Estimates for ideal, clean interfaces

tetragonal BaTiO3 (210) with a MoC (10-10) overlayer by ML-estimated r²SCAN+rVV10 (remark: this method failed a lab check: work of separation) -> separation work 1.64 J/m^2
RbAlF4 (001) with a LaNi2 (110) overlayer by ML-estimated r²SCAN+rVV10 (remark: this method failed a lab check: work of separation) -> separation work 0.57 J/m^2
VFeSb (110) with a RuAl (100) overlayer by ML-estimated r²SCAN+rVV10 (remark: this method failed a lab check: work of separation) -> separation work 4.48 J/m^2
Ag (111) with an YbIn (111) overlayer by ML-estimated r²SCAN+rVV10 -> separation work 1.9 J/m^2
Si3Ge (112) [diamond structure (110)] with a Bi2GeO5 (100) overlayer by ML-estimated r²SCAN+rVV10 -> separation work 2.25 J/m^2
BAs (110) with a RuAl2 (111) overlayer by ML-estimated r²SCAN+rVV10 -> separation work 2.09 J/m^2
Na(110) on Ga2O3(100) (β-gallia structure) by ML-estimated r²SCAN+rVV10 (remark: this method failed a lab check: a work of adhesion's change between two substrates) -> ideal work of separation (W_sep) 0.8 J/m^2
Cc Cu2SiSe3(010) on Cmcm Gd3NbO7(111) by ML-estimated r²SCAN+rVV10 -> separation work 1.18 J/m^2
Im-3m Na(110) on Pm-3m PrMg(100) by ML-estimated r²SCAN+rVV10 -> separation work 0.66 J/m^2
SrS2 (112) with a RbTmO2 (0001) overlayer by ML-estimated r²SCAN+rVV10 -> separation work 0.4 J/m^2
BaTe (100) with a Cu (110) overlayer by ML-estimated r²SCAN+rVV10 (remark: this method failed a lab check: work of separation) -> separation work 1.04 J/m^2
Pt3Sn (111)/TaC (110) (rock salt structure) by ML-estimated r²SCAN+rVV10 (remark: this method has passed no lab check, and failed one on pairs that react) -> ideal work of separation (W_sep) 4.1 J/m^2
Pm-3m Cu3Au(111) on R-3 MnTiO3(0001) by ML-estimated r²SCAN+rVV10 (remark: this method failed a lab check: work of separation) -> separation work 1.15 J/m^2
KH (100) with a BaCl2 (001) overlayer by ML-estimated r²SCAN+rVV10 -> separation work 0.36 J/m^2
Ir (001)/B-terminated Ta2B (001) (CuAl2 structure) by ML-estimated r²SCAN+rVV10 (remark: this method has passed no lab check, and failed one on pairs that react) -> ideal work of separation (W_sep) 5.96 J/m^2
Pmmn Ag3Sn(100) on I41/amd YPO4(100) by ML-estimated r²SCAN+rVV10 (remark: this method failed a lab check: work of separation) -> separation work 0.55 J/m^2